Surrogate-model predictions

* GaF3(10-14) [R-3c] covered by BaTiO3(100) [P4mm]: ML-predicted r2SCAN+rVV10 work of separation 1.2 J/m²
* Pd3Te2(010) [Cmcm] covered by YPd3(110) [Pm-3m]: ML-predicted r2SCAN+rVV10 work of separation 2.7 J/m²
* BaTiO3(010) [Amm2] covered by NiS(11-20) [R3m]: ML-predicted r2SCAN+rVV10 (remark: this method failed a lab check: work of separation) work of separation 0.6 J/m²
* GaAs(110) [F-43m] covered by Pt3Si(10-1) [C2/m]: ML-predicted r2SCAN+rVV10 (remark: this method failed a lab check: work of separation) work of separation 1.8 J/m²
* ZnWO4(110) [P2/c] covered by Zr3Al3C5(0001) [P6_3/mmc]: ML-predicted r2SCAN+rVV10 (remark: this method failed a lab check: work of separation) work of separation 2.7 J/m²
* AuSn(10-10) [P6_3/mmc] covered by ZrB2(11-20) [P6/mmm]: ML-predicted r2SCAN+rVV10 work of separation 2.4 J/m²
* Pm-3m SrTl(110) on I4/mcm Pt3Ge(101): ML-predicted r2SCAN+rVV10 work of separation 2.4 J/m²
* Fm-3m VH2(111) on Cmc21 Cs2Se3(110): ML-predicted r2SCAN+rVV10 (remark: this method failed a lab check: work of separation) work of separation 0.7 J/m²
* C(111) [Fd-3m] covered by Nb4AlC3(0001) [P6_3/mmc]: ML-predicted r2SCAN+rVV10 (remark: this method failed a lab check: work of separation) work of separation 6.4 J/m²
* Ca2PI(0001) [R-3m] covered by Sn2S3(101) [Pnma]: ML-predicted r2SCAN+rVV10 work of separation 0.2 J/m²
* NbB(111) (CrB structure) with a La(001) overlayer: ML-predicted r2SCAN+rVV10 (remark: this method has passed no lab check, and failed one on pairs that react) work of separation 2.9 J/m²
* Ni(001) on MgB-ended MgB2(10−14) (aluminium diboride structure): ML-predicted r2SCAN+rVV10 (remark: this method has passed no lab check, and failed one on pairs that react) work of separation 3.7 J/m²
* CsGeI3(11-20) [R3m] covered by Ni(111) [Fm-3m]: ML-predicted r2SCAN+rVV10 (remark: this method failed a lab check: work of separation) work of separation 1.3 J/m²
* Sr2Ge(010) [Pnma] covered by ScPt(111) [Pm-3m]: ML-predicted r2SCAN+rVV10 (remark: this method failed a lab check: work of separation) work of separation 2.1 J/m²
* W(100) [Pm-3n] covered by LaMg3(100) [Fm-3m]: ML-predicted r2SCAN+rVV10 work of separation 3.6 J/m²
* ThSe(100) [Fm-3m] covered by YGe(001) [Cmcm]: ML-predicted r2SCAN+rVV10 work of separation 1.1 J/m²